Machine-learning estimates, not calculations

Te on the O site paired with interstitial Cr in rutile SnO2 was studied in ML-estimated HSE06, where its binding energy (positive if they attract) (Te_O(0) + Cr_i(+1) → Te_O–Cr_i(+1)) equals 0.43 eV. Within ML-HSE06, Li on the Hf site paired with Lu on the Hf site in ferroelectric orthorhombic HfO2 is found to have a binding energy (positive if they attract) (Li_Hf(-1) + Lu_Hf(-1) → Li_Hf–Lu_Hf(-2)) of 0.28 eV. Within estimated HSE06, Sn on the Ge site paired with interstitial Cu in zinc-blende Si0.5Ge0.5 (alloy in an ordered configuration) is found to have a binding energy (positive if they attract) (Sn_Ge(0) + Cu_i(+1) → Sn_Ge–Cu_i(+1)) of 0.11 eV. Mn on Si's site next to P on Si's site in beta-Si3N4 in P63/m was studied in estimated HSE06, where its binding energy (positive if they attract) (Mn_Si(+1) + P_Si(+1) → Mn_Si–P_Si(+2)) equals -0.44 eV. Cd on the Al site paired with Mg on the Al site in wurtzite AlN in P63mc was studied in ML-HSE06, where its binding energy (positive if they attract) (between neutral defects) equals 0.24 eV. Interstitial Be paired with interstitial C in diamond cubic Si was studied in ML-predicted HSE06, where its binding energy (positive if they attract) (Be_i(+1) + C_i(0) → Be_i–C_i(+1)) equals 2.2 eV. Cu on the Al site paired with an O vacancy in α-Al2O3 was studied in surrogate HSE06, where its binding energy (positive if they attract) (Cu_Al(0) + v_O(+2) → Cu_Al–v_O(+2)) equals 1.16 eV. Within ML-estimated HSE06, Ag on the La site paired with Zr on the La site in A-La2O3 is found to have a binding energy (positive if they attract) (Ag_La(-1) + Zr_La(+1) → Ag_La–Zr_La(0)) of 0.46 eV. Within surrogate HSE06, La on the Hf site paired with a Hf vacancy in zircon-type HfSiO4 is found to have a binding energy (positive if they attract) (Fermi level at mid-gap) of -0.94 eV. Ba on the Ti site paired with Sc on the Ti site in anatase TiO2 was studied in surrogate HSE06, where its binding energy (positive if they attract) (between neutral defects) equals 0.46 eV. Within ML-estimated HSE06, Cu on the Ga site paired with Sn on the Ga site in monoclinic Ga2O3 is found to have a binding energy (positive if they attract) (Cu_Ga(-1) + Sn_Ga(+1) → Cu_Ga–Sn_Ga(0)) of 0.49 eV. Within surrogate HSE06, N on the Si site paired with O on the C site in 4H-SiC is found to have a binding energy (positive if they attract) (N_Si(0) + O_C(+2) → N_Si–O_C(+2)) of 1.81 eV. Within ML-HSE06, Mg on the Si site paired with Sr on the Si site in sinoite (Si2N2O) is found to have a binding energy (positive if they attract) (Fermi level at the valence band's top) of 1.49 eV. Within estimated HSE06, Be on Ga's site next to Y on Ga's site in wurtzite GaN in P63mc is found to have a binding energy (positive if they attract) (Be_Ga(0) + Y_Ga(0) → Be_Ga–Y_Ga(0)) of 0.36 eV. Within ML-HSE06, Hf on the Ga site paired with interstitial H in zinc-blende GaAs in F-43m is found to have a binding energy (positive if they attract) (Fermi level at the conduction band's bottom) of 0.86 eV. Within ML-predicted HSE06, As on the S site paired with Li on the Mo site in 2H-MoS2 is found to have a binding energy (positive if they attract) (between neutral defects) of 1.5 eV.